Provenance: each value below was estimated by a machine-learned model emulating the named method, and none was calculated or measured. Some random noise has been added.

Our ML-estimated r2SCAN meta-GGA estimate of the interfacial segregation energy for a single sulfur interstitial at the plane of contact between TaRh3 (relaxed from COD 1537859) and silicon(110) (remark: an idealized interface) is about -0.9 eV.
We consider substitutional sulfur placed at the Sr5Si3 (relaxed from COD 8101453)-on-SiGe(100) interface (remark: an idealized interface), for which the ML-estimated r2SCAN meta-GGA bulk-to-interface transfer energy (dopant energy at the best interface site minus that in the semiconductor) is -4.3 eV.
The interfacial segregation energy that ML-estimated r2SCAN meta-GGA assigns to the iron interstitial at an interface site in the indium/silicon(110) stack (remark: an idealized interface) is -1.27 eV.
If ML-estimated r2SCAN meta-GGA is used for the niobium interstitial at an interface site in the niobium-germanium/silicon(111) stack (remark: an idealized interface), the resulting dopant segregation energy (positive if the dopant prefers the semiconductor interior to every interface site) is -2.92 eV.
In ML-estimated r2SCAN meta-GGA, the bulk-to-interface segregation energy associated with carbon at a site normally held by Ge at the interface between ruthenium and germanium(110) (remark: an idealized interface) is -0.6 eV.
When an interstitial sulfur atom at an interface site in the a-Ba0.8La0.2O1.1/silicon(100) stack (remark: an idealized interface; a learned potential made the glass) is treated with ML-estimated r2SCAN meta-GGA, the interface segregation energy (referenced to the dopant inside the semiconductor, negative if the best interface site attracts it) is -1.9 eV.
We report the ML-estimated r2SCAN meta-GGA minimum segregation energy (interface minus semiconductor interior, at the most favourable site) for one cobalt atom in an interstitial position in the interfacial region of dizirconium silicide (relaxed from COD 2310931)/germanium(100) (remark: an idealized interface) as about -2.6 eV.
